Surrogate-model predictions

Task: estimate the ML-predicted r²SCAN+rVV10 result for Fd-3m HfMo2(111) on Pnma LaCrO3(110) (remark: this method failed a lab check: work of separation).
Answer: work of separation 3.2 J/m²

Q: What does ML-predicted r²SCAN+rVV10 give for a cubic argon (111)/cubic gallium nitride (111)A stack?
A: The work of separation is 0.2 J/m².

Task: estimate the ML-predicted r²SCAN+rVV10 result for a cubic niobium nitride (100)/cubic NdHg (100) stack.
Answer: work of separation 2.1 J/m²

Q: What does ML-predicted r²SCAN+rVV10 give for a cubic PrHg (100)/orthorhombic lanthanum rhodate (001) stack (remark: this method failed a lab check: work of separation)?
A: The work of separation is 4 J/m².

Task: estimate the ML-predicted r²SCAN+rVV10 result for Pnma MoGe2(100) on Pnma IrGe(101).
Answer: work of separation 4 J/m²

Q: What does ML-predicted r²SCAN+rVV10 give for Fm-3m Al(111) on R-3m MgAl2Se4(0001) (remark: this method failed a lab check: work of separation)?
A: The work of separation is 0.3 J/m².

Q: What does ML-predicted r²SCAN+rVV10 give for Fm-3m Pb(111) on Fm-3m LiCl(100) (remark: this method failed a lab check: work of separation)?
A: The work of separation is 0.3 J/m².

Q: What does ML-predicted r²SCAN+rVV10 give for a titanium disilicide (001) (Cmcm)/hexagonal ruthenium (10-11) stack?
A: The work of separation is 4.8 J/m².

Q: What does ML-predicted r²SCAN+rVV10 give for an orthorhombic platinum digermanide (110)/hexagonal tantalum diboride (10-11) stack?
A: The work of separation is 2.1 J/m².

Task: estimate the ML-predicted r²SCAN+rVV10 result for the nickel (001)/B-terminated aluminum diboride (0001) interface (remark: this method has passed no lab check, and failed one on pairs that react).
Answer: work of separation 4.4 J/m²

Task: estimate the ML-predicted r²SCAN+rVV10 result for Pm-3m LaPb3(100) on R32 Ni3S2(10-11).
Answer: work of separation 1.6 J/m²

Task: estimate the ML-predicted r²SCAN+rVV10 result for a hexagonal Pt2Si3 (0001)/hexagonal aluminum nitride (10-10) stack (remark: this method failed a lab check: work of separation).
Answer: work of separation 2.2 J/m²

Task: estimate the ML-predicted r²SCAN+rVV10 result for a tetragonal copper gallium diselenide (101)/cubic zinc telluride (110) stack.
Answer: work of separation 0.5 J/m²

Q: What does ML-predicted r²SCAN+rVV10 give for the sodium (110)/yttrium monosilicide (111) interface (remark: this method has passed no lab check, and failed one on pairs that react)?
A: The work of separation is 0.8 J/m².

Q: What does ML-predicted r²SCAN+rVV10 give for a tetragonal TaMoN (001)/orthorhombic dicalcium stannide (100) stack (remark: this method failed a lab check: work of separation)?
A: The work of separation is 0.9 J/m².

Task: estimate the ML-predicted r²SCAN+rVV10 result for the nickel (001)/titanium monosilicide (110) interface (remark: this method has passed no lab check, and failed one on pairs that react).
Answer: work of separation 4.5 J/m²